K2Si4O9 in P63/m, (0001) surface, from the bulk band edges | ML-r²SCAN+U | ionization energy: 4.4 eV
LuMo(PO4)3 in P21/c, (10-2) surface, from the bulk band edges | ML-r2SCAN | ionization energy: 8.9 eV
Pb2CdO3 (lead cadmium oxide) in C2/c, (0 0 1)-oriented surface, from the bulk band edges | ML-r2SCAN | ionization energy: 4.9 eV
Al4Sb3P in P-43m, (100) surface, from the bulk band edges | ML-r²SCAN+rVV10 | ionization energy: 5.4 eV
HgZn2Te3 (mercury zinc telluride) in Cmc2_1, (1 1 0)-oriented surface, from the bulk band edges | ML-r²SCAN+rVV10 | ionization energy: 5.2 eV
C5H5BF4KNO(1 2 1) surface in Pbcm, from the bulk band edges | ML-r²SCAN+rVV10 | ionization energy: 6.7 eV
YGaCO in P63mc, (10-10) surface, from the bulk band edges | ML-r2SCAN | ionization energy: 4.1 eV
NaGaP2S6 in Fdd2, (100) surface, from the bulk band edges | ML-HSE06 | ionization energy: 7.0 eV
LiNdW2O8 (lithium neodymium tungsten oxide) in C2/m, (1 1 -1)-oriented surface, from the bulk band edges | ML-HSE06 (remark: 4f levels left out) | ionization energy: 8.7 eV
RaTa2FeNiS8 in P-31m, (0001) surface, from the bulk band edges | ML-r²SCAN+rVV10 | ionization energy: 3.2 eV
BaSiO3(21-30) surface in P6_3/mmc, from the bulk band edges | ML-r2SCAN | ionization energy: 5.2 eV
CuYS2 (copper yttrium sulfide) in Pnma, (1 0 2)-oriented surface, from the bulk band edges | ML-HSE06 | ionization energy: 5.9 eV